These calculated values have been blurred a little, so none is exact.

With exchange and correlation described by approximate r²SCAN+rVV10 with HSE06 band edges, the conduction offset (film less substrate) for a film of LaSb5O12 (10-14) on InP (110) is about 0.8 eV.
For a film of YCuS2 (101) on Bi2Se3O10 (100), the approximate r²SCAN+rVV10 with HSE06 band edges conduction offset (film less substrate) is 1.63 eV.
Within the approximate r²SCAN+rVV10 with HSE06 band edges approximation, the conduction offset (film less substrate) for a film of LaGaO3 (100) on BP (110) takes the value 0.87 eV.
We consider a film of AlGaAs2 (100) [zincblende (110)] on HoN (100) (remark: 4f levels left out), for which the approximate r²SCAN+rVV10 with HSE06 band edges conduction offset (film less substrate) is 1.5 eV.
The approximate r²SCAN+rVV10 with HSE06 band edges number for the conduction offset (film less substrate) of I-42m Cu2ZnSiTe4(001) on I-42d AgAlS2(101) is -1.21 eV.
Our approximate r²SCAN+rVV10 with HSE06 band edges estimate of the conduction offset (film less substrate) for a film of RbAlF4 (100) on Ba2TiSi2O8 (110) is about 1.3 eV.
When a film of Cs2P3 (111) on GaSb (100) is treated with approximate r²SCAN+rVV10 with HSE06 band edges, the conduction offset (film less substrate) is 0.7 eV.
Within approximate r²SCAN+rVV10 with HSE06 band edges, the conduction offset (film less substrate) for a film of RbHoS2 (0001) on SrMg2Bi2 (0001) (remark: 4f levels left out) comes to 3.0 eV.
In this work, the conduction offset (film less substrate) for P-4m2 AlInP2(100) [zincblende (110)] on P-3m1 CaMg2Bi2(0001) at the approximate r²SCAN+rVV10 with HSE06 band edges level is 0.18 eV.
Checked the approximate r²SCAN+rVV10 with HSE06 band edges conduction offset (film less substrate) for a film of Ge (100) on KMgF3 (100) and got about -3.72 eV.
As for a film of Sr2ZnN2 (001) on PbSe (100), the conduction offset (film less substrate) with approximate r²SCAN+rVV10 with HSE06 band edges comes out at 1.26 eV.
System: a film of GeSb2Te4 (0001) on cubic GeTe (111); functional: approximate r²SCAN+rVV10 with HSE06 band edges; conduction offset (film less substrate): -0.29 eV.
We consider a film of SrZrN2 (10-14) on cubic GeTe (110), for which the approximate r²SCAN+rVV10 with HSE06 band edges conduction offset (film less substrate) is about 0.0 eV.
This section concerns a film of Sr3BiN (110) on cubic CdSe (110), whose conduction offset (film less substrate) in approximate r²SCAN+rVV10 with HSE06 band edges is about 0.8 eV.
